Surrogate-model predictions for known or invented materials (not first-principles results):

With ML-r2SCAN with HSE06 band edges, we obtain for a NbB/Ge (100) Schottky contact (remark: this method failed a lab check) an electron injection barrier of 0.57 eV.
With ML-r2SCAN, we obtain for Pm4Pr4Te5S5 (space group I4/m) a bulk elastic modulus of 63 GPa.